formula; theory; remark; work of separation [J/m²]
Ir(001) on WSi2(001) (molybdenum disilicide structure); ML-r²SCAN+rVV10; this method failed a lab check; 5.55
W(110)/TaSi2(0001) (C40 type); ML-r²SCAN+rVV10; this method failed a lab check; 5.44